Estimates, from a fitted model

# ML-estimated Young's modulus [GPa]; ML-estimated incompressibility [GPa]; ML-estimated melting temperature [kelvin]; ML-estimated average atomic volume [Å³]; ML-estimated highest zone-centre phonon frequency [wavenumbers]
Ag7Pd3: 112 130 1322 16.2 190
EuMgGe: 81 46 1470 25 247
HfHOCl: 85 57 1228 14.2 1609
NiC4N6: 38.0 28 631 14.3 2691
Fe2SeO4: 97 90 1247 12.5 837
VGe: 226 150 1613 14.5 337
AlTa4O3: 253 250 2151 12.9 596
Sb6GaSiN4: 83 59 961 21 728
C2/m Lu2Ge2Te7: 39.0 30 1162 31 237
Ti0.99V0.01C: 464 240 3305 10.6 568
Pnma Ca0.4Y4.6Ge4: 114 77 1993 24 238
γ-brass Cu9In4: 111 110 1014 14.8 231
PrScSb: 97 67 2007 27 212
Ti0.58V0.42C: 474 250 2878 9.8 719
Ti0.82Hf0.18: 118 100 1793 18.5 219
Pnma KFeAsO4: 64 54 1230 14.8 895